Estimates for ideal, clean interfaces

Within surrogate r2SCAN+rVV10, I4/mmm In(110) on P63/mmc MnTe(10-10) (remark: this method failed a lab check: work of separation) is found to have an ideal work of separation of 0.58 J/m2.
Within surrogate r2SCAN+rVV10, the cubic YP (100)/tetragonal W₂B (211) interface is found to have an ideal work of separation of 2.71 J/m2.
the trigonal MgI₂ (0001)/SiO₂ (001) [P4₁2₁2] interface was studied in surrogate r2SCAN+rVV10, where its ideal work of separation equals 0.29 J/m2.
I4/m Ti4O5(100) on P4/mmm TaRu(101) was studied in surrogate r2SCAN+rVV10, where its ideal work of separation equals 3.16 J/m2.
Within surrogate r2SCAN+rVV10, the β′-NbRu (101)/PbFCl-type BaHCl (001) interface (remark: this method failed a lab check: work of separation) is found to have an ideal work of separation of 0.76 J/m2.
Im-3m Na(110) on P63/mmc Pr(0001) was studied in surrogate r2SCAN+rVV10, where its ideal work of separation equals 0.8 J/m2.
Within surrogate r2SCAN+rVV10, Pt (001) bonded to MgAl₂O₄ (001) (remark: this method failed a lab check: a work of adhesion's change between two substrates) is found to have an ideal work of separation of 1.13 J/m2.
Within surrogate r2SCAN+rVV10, P63/mmc Tm(0001) on P21/c MoO2(010) is found to have an ideal work of separation of 3.92 J/m2.
Within surrogate r2SCAN+rVV10, the monoclinic CaGa₄O₇ (110)/rhombohedral Sb₂TeSe₂ (0001) interface is found to have an ideal work of separation of 0.44 J/m2.
the tetragonal YB₄ (100)/orthorhombic Pt₂Ge₃ (100) interface was studied in surrogate r2SCAN+rVV10, where its ideal work of separation equals 2.67 J/m2.
Within surrogate r2SCAN+rVV10, P4/mbm Nb3B2(100) on P-3m1 MgI2(01-11) (remark: this method failed a lab check: work of separation) is found to have an ideal work of separation of 1.22 J/m2.
Within surrogate r2SCAN+rVV10, the hexagonal SrAs (10-10)/monoclinic BaBiO₃ (10-1) interface is found to have an ideal work of separation of 2.09 J/m2.
Within surrogate r2SCAN+rVV10, the cubic Sc₃InN (110)/hexagonal MoTe₂ (0001) interface (remark: this method failed a lab check: work of separation) is found to have an ideal work of separation of 1.15 J/m2.
the D022 NbGa₃ (001)/cubic Cu₃Au (110) interface was studied in surrogate r2SCAN+rVV10, where its ideal work of separation equals 3.14 J/m2.
Within surrogate r2SCAN+rVV10, the bcc Cr (100)/cubic TaN (100) interface is found to have an ideal work of separation of 2.03 J/m2.
Within surrogate r2SCAN+rVV10, Cu₃Au (111) bonded to Pb-terminated PbTiO₃ (100) (remark: this method failed a lab check: a work of adhesion's change between two substrates) is found to have an ideal work of separation of 0.75 J/m2.
Within surrogate r2SCAN+rVV10, Ti(0001) on Mo-ended Mo2B(001) (CuAl2 structure) (remark: this method has passed no lab check, and failed one on pairs that react) is found to have an ideal work of separation of 5.19 J/m2.
the rhombohedral KLaTe₂ (0001)/trigonal SrZn₂P₂ (0001) interface was studied in surrogate r2SCAN+rVV10, where its ideal work of separation equals 0.25 J/m2.
F-43m CdSe(110) on F-43m BAs(110) was studied in surrogate r2SCAN+rVV10, where its ideal work of separation equals 0.77 J/m2.
CoAl (110) bonded to tetragonal zirconia-type ZrO₂ (001) was studied in surrogate r2SCAN+rVV10 (remark: this method failed a lab check: a work of adhesion's change between two substrates), where its ideal work of separation equals 1.35 J/m2.
P42/mnm MgH2(110) on P42/mnm TiO2(110) was studied in surrogate r2SCAN+rVV10, where its ideal work of separation equals 1.61 J/m2.
Fm-3m TaN(100) on Pm-3m ThTe(110) was studied in surrogate r2SCAN+rVV10, where its ideal work of separation equals 1.78 J/m2.
Within surrogate r2SCAN+rVV10, the bcc Nb (110)/monoclinic Sc₂Si₂O₇ (010) interface (remark: this method failed a lab check: work of separation) is found to have an ideal work of separation of 1.48 J/m2.
Within surrogate r2SCAN+rVV10, the cubic HfRu (100)/orthorhombic InGaN₂ (010) [wurtzite (10-10)] interface (remark: this method failed a lab check: work of separation) is found to have an ideal work of separation of 3.34 J/m2.